Estimates, from a fitted model

For each compound: ML-estimated linear thermal expansion coefficient [10⁻⁶/K]; ML-estimated thermal conductivity λ [W/(m K)]; ML-estimated bulk modulus [GPa]; ML-estimated Debye temperature [K]; ML-estimated volume per atom [Å³]
Sr$_{0.05}$Y$_{2.95}$GaO$_6$, 10, 4.01, 150, 486, 13.43
Mg0.17Mn0.83Cr2O4, 5.6, 7.5, 200, 567, 10.66
Zn$_3$Fe$_2$Ge$_3$O$_{12}$ [Ia$\bar{3}$d], 7.0, 5.3, 170, 555, 10.63
HfSe0.12W1.88O8 [P213], -8, 3.70, 90, 314, 17.09
ZnN, 11, 8.2, 130, 447, 11.24
Yb$_2$Te$_3$, 15, 1.16, 48, 167, 31.7
YSn, 13, 22.4, 69, 281, 27.0
Fe$_{0.77}$Rh$_{1.23}$, 10, 37.9, 200, 396, 13.43
Li$_2$Dy$_2$Mg$_2$Ge$_3$, 15, 2.53, 62, 364, 19.82
CuKS, 26, 2.05, 31, 262, 23.1
Ca$_5$Pb$_3$, 19, 1.31, 37, 208, 31.9
Nb$_2$NSe [P6$_3$/mmc], 9, 14.8, 180, 375, 14.42
Cs$_3$LaW$_2$O$_9$, 17, 1.06, 47, 218, 19.48
Ti$_2$GeC$_3$, 7.9, 26.3, 180, 635, 11.36
Al$_4$SnO$_4$, 9, 12.5, 100, 487, 14.29
Sr$_2$NiN$_2$, 17, 3.83, 70, 329, 18.40
Ba$_2$DyTaO$_6$, 7.0, 3.06, 150, 422, 15.15
Te$_3$P$_2$O$_{13}$ [Pnma], 10, 4.00, 54, 366, 13.28
Sr4SbAsS, 15, 1.02, 41, 244, 31.8
KZr$_2$Bi$_{0.95}$Nd$_{0.05}$O$_6$, 6.8, 1.73, 120, 438, 14.30
SnCl, 29, 4.79, 22, 164, 29.1
Ti3Si2Sn, 10, 9.4, 130, 507, 16.46
GdRh0.9Ir0.1 [Pm-3m], 10, 21.1, 100, 212, 20.3
Tm$_6$Mg$_2$Ni$_2$O$_{13}$, 10, 2.36, 160, 432, 11.69
AgFe$_3$, 14, 25.4, 110, 301, 13.64
Bi$_{1.8}$Sb$_{0.2}$Se$_3$, 16, 0.67, 39, 170, 28.1
Li$_4$Zr$_2$Nb$_9$BiO$_{30}$, 9, 1.60, 120, 447, 11.82
Cd$_{0.68}$Pt$_{0.32}$, 12, 74, 90, 201, 21.1
Co$_8$Cu, 13, 100, 180, 435, 11.25
CrC$_2$, 11, 28.5, 220, 746, 8.32
V$_2$Zn$_3$Te$_8$, 15, 1.12, 27, 176, 28.6
Ga1.56Fe0.44O3, 7.6, 8.2, 200, 569, 10.48